Estimates, from a fitted model

For each compound: ML-estimated C_44 [GPa]; ML-estimated coefficient of thermal conductivity [W/(m K)]
Cs2SnF6, 7.9, 1.68
Pt2 Rb1, 37, 22.5
Fe0.97Ga0.03, 120, 52
Hf0.69Y0.31O1.9, 90, 3.08
Ti0.94Mn0.06C0.95, 180, 31.9
Er1 F4 Rb1, 19, 2.17
Hf1 Mo3 O8, 76, 6.1
As1 Ga1 Pt1, 41, 7.6
Au3 Ce1 Ge7, 33, 9.5
Mn2.9Ge1.1, 50, 7.1
CdI1.96Br0.04, 7.7, 0.76
SrCl0.3Br0.7F, 28, 1.38
Nb0.3Mo0.7, 79, 101
Co1 Zn1, 110, 43.7
F6 Na3 Tl1, 20, 2.08
Fe2Rh2O7, 80, 9.0
Mn3.5Sn0.5, 80, 5.8
Fe0.39Ni0.61, 120, 121
Nb1 Rh1 V1, 74, 13.8
KCl0.92Br0.08, 6.2, 3.84
Ba2.98Mg0.02Fe1.96Al0.04Si3O12, 40, 3.21
FePd2, 80, 70
Ag1 Sc1 Se2, 20, 1.08
Se0.89B0.11, 8, 1.29